Values estimated by a neural network for possibly hypothetical materials.

Crystal; Symmetry; Case; Method; Remark; Result
Hf3TiIn4B4; Imm2; -; ML-r²SCAN; -; formation enthalpy -0.62 eV atom⁻¹
hexagonal AcRh3Sn2; P6/mmm, #191; neutral Rh vacancy (VRh), rhodium chemical potential at its upper limit; ML-r²SCAN; -; formation energy E_f 1.48 eV
amorphous Si68Ta24Y8 oxide; -; -; ML-r²SCAN; a learned potential made the glass; estimated band gap (tail states included) 4.07 eV
a-Ga–Sb–Te (13 at.% Ga, 54 at.% Sb and 33 at.% Te); -; -; ML-r2SCAN+rVV10; a learned potential made the glass; energy of formation ΔEf -0.01 eV atom⁻¹